{"formula": "NiFe2SiO6", "sg": "#62", "xc": "ML-DFT-HSE06", "predicted band gap [eV]": 3.26}
{"formula": "FeMnGaO4", "sg": "P4122", "xc": "ML-DFT-HSE06", "predicted band gap [eV]": 2.03}
{"formula": "RbBiSbTe4", "sg": "P-31m", "xc": "ML-DFT-HSE06", "predicted band gap [eV]": 0.14}
{"formula": "SnF2", "sg": "#60", "xc": "ML-DFT-HSE06", "predicted band gap [eV]": 4.15}
{"formula": "CsBa7Ta16O48", "sg": "#162", "xc": "ML-DFT-HSE06", "predicted band gap [eV]": 0.00}
{"formula": "Ti7Ge3O20", "sg": "#65", "xc": "ML-evGW0", "predicted band gap [eV]": 3.53}
{"formula": "NaReO4", "sg": "P-1", "xc": "ML-DFT-HSE06", "predicted band gap [eV]": 5.70}
{"formula": "K6MgF8", "sg": "#225", "xc": "ML-DFT-HSE06", "predicted band gap [eV]": 8.05}